Estimated by a model fitted to DFT

ML-estimated HSE06 hybrid DFT predicts that a S–H defect pair (S_As–H_i) in AlAs (aluminium arsenide) has a complex binding energy for neutral defects (energy released on pairing) of 2.47 eV.
ML-HSE06 hybrid DFT predicts that Al on Cd's site next to As on Te's site in zinc-blende CdTe (F-43m) has a complex binding energy for (Al_Cd-As_Te)^{0} formed from Al_Cd^{+} + As_Te^{-} (energy released on pairing) of 0.59 eV.